crystal  symmetry  method  normal-incidence reflectivity from ε$_{∞}$
HgZnO$_{2}$  No. 166  ML-r2SCAN  0.173
LiPO$_{3}$ (lithium metaphosphate)  No. 148  ML-HSE06  0.0553
Lu2SiCl2  R-3m  ML-r²SCAN and r²SCAN+rVV10  0.280
LiTl(NO3)2  C2/c  ML-HSE06  0.0629
KScW$_{2}$O$_{8}$ (potassium scandium tungstate)  No. 164  ML-r2SCAN  0.071
SrCa$_{3}$S$_{4}$  No. 6  ML-HSE06  0.126
Hf$_{6}$Zr$_{4}$Pb$_{3}$O$_{20}$  No. 1  ML-r²SCAN+U and HSE06  0.171
LaBi$_{2}$PO$_{7}$  No. 14  ML-HSE06  0.118
BaPbS$_{2}$  No. 15  ML-r²SCAN and r²SCAN+rVV10  0.184
Cu$_{2}$MoS$_{4}$ (copper(I) tetrathiomolybdate)  No. 8  ML-r²SCAN and r²SCAN+rVV10  0.220
La6Ta4Se2O25  P63/mcm  ML-HSE06  0.107
Rb$_{2}$Co$_{3}$Se$_{4}$  No. 72  ML-r²SCAN and HSE06  0.155
PuSe$_{2}$ (plutonium diselenide)  No. 164  ML-HSE06  0.261
CoGd$_{2}$SnO$_{6}$  No. 146  ML-r²SCAN+U and HSE06  0.116
Ba$_{2}$IrO$_{4}$  No. 14  ML-r²SCAN and HSE06  0.121
Hf$_{3}$NbO$_{8}$  No. 12  ML-HSE06  0.137